Surrogate-model predictions

formula & method & work of separation [J m-2] \\
\hline
Fm$\bar{3}$m VN(100) on top of Pm$\bar{3}$m PdCu$_3$(110) & ML-r2SCAN+rVV10 & 2.04 \\
Pmn21 WTe2(001) on P-3m1 ZrTe2(0001) & ML-r2SCAN+rVV10 & 0.3 \\
Cmce BaB$_2$Se$_6$(001) on top of P$\bar{4}$m2 AlGaAs$_2$(100) [zincblende (110)] & ML-r2SCAN+rVV10 & 0.31 \\
P$\bar{4}$m2 CdZnTe$_2$(100) [zincblende (110)] on top of F$\bar{4}$3m SiGe(110) & ML-r2SCAN+rVV10 & 1.12 \\